Estimates, from a fitted model

compound | ML-estimated highest phonon frequency [cm⁻¹]
AlLaSb (space group #109): 320
BaNi2O2Br2: 570
Al2Dy3S7: 470
WCrK2Cl9: 400
Be0.65Zn0.35Se: 530
K3Na3SiSn3Se11: 400
HgHo2Te4: 170
CoRb2B2: 920